| Formula | Symmetry | Theory | Energy of formation [eV/atom] |
|---|---|---|---|
| CsYLu3C11 | Pmma | ML-r2SCAN+rVV10 | -0.3 |
| Zn2TcAl | P21/m | ML-r2SCAN meta-GGA | -0.2 |